These calculated values have been blurred a little, so none is exact

ferroelectric orthorhombic HfO2, Ti at a site normally held by Hf as a nearest neighbour of interstitial H by approximate HSE06 → +1/0 thermodynamic level (from VBM) 3.24 eV